Within ML-r2SCAN, Ni₈₆Y₆B₈ glass (at.%) (remark: a learned potential made the glass; the modulus is about 15% above a fully relaxed glass's) is found to have a Young's modulus of 116 GPa. Within ML-r2SCAN+rVV10, a cubic RhSi(110)/orthorhombic InS(100) junction (remark: this method failed a lab check) is found to have a work of separation of 0.9 J/m². Within ML-r2SCAN, quasi-harmonic to first order, GeNi₃ (Pm3̄m, #221) is found to have a mean linear thermal expansion at 300 K by r2SCAN of 12 10⁻⁶/K. a (010)-oriented BeLi₂S₂ surface (Ibam, #72) was studied in ML-r2SCAN, where its ionization potential equals 5.5 eV. Within ML-r2SCAN+rVV10, the (110) surface of TlBaBiTeO6 (F-43m) is found to have an ionization potential of 5.6 eV. V₃Pt/Si(001), with O segregation was studied in ML-r2SCAN, where its interface energy equals -0.1 J/m². Within ML-r2SCAN, MgGaNiPd5Pt3 (P1) is found to have a formation energy of -0.4 eV/atom. palladium diphosphide (C2/c, #15) was studied in ML-r2SCAN+rVV10, where its predicted band gap equals 0.5 eV. Ge₂Pt₆Yb₃ (Im3̄m, #229) was studied in ML-r2SCAN, where its shear modulus equals 60 GPa. Within ML-r2SCAN+rVV10 with HSE06 band edges, Ta₂O₅(110) (B-type pentoxide structure) with a W(110) overlayer is found to have an electron barrier of 1.0 eV. a (101̄0)-oriented Be₂SeTe surface (P6₃/mmc, #194) was studied in ML-r2SCAN+rVV10, where its ionization potential equals 5.3 eV. a Ge₀.₂₈₁₂₅Si₀.₇₁₈₇₅/Sn₀.₀₆₂₅Si₀.₉₃₇₅ heterostructure, coherently strained to (001)-oriented Si₀.₇₅Ge₀.₂₅ was studied in ML-HSE06 with spin–orbit coupling (remark: this method failed a lab check), where its hole barrier from the first layer into the second equals 0.0 eV.